Task: estimate the ML-HSE06 result for MgScLu₂SiN₅ (P1̄, no. 2).
Answer: estimated bandgap 2.23 eV

Task: estimate the ML-r²SCAN+rVV10 result for LaRh₂(100) with a zinc selenide (100) overlayer (remark: this method failed a lab check).
Answer: work of separation 2.55 J m⁻²

Q: What does ML-r²SCAN+rVV10 give for amorphous Ge31As11Se53Ag5 (remark: a learned potential made the glass)?
A: The gravimetric density is 4.72 g/cm3.

Task: estimate the ML-r2SCAN result for the hafnium niobium germanide HfNbGe₄ (P4₂/mnm, no. 136).
Answer: shear elastic modulus 91 GPa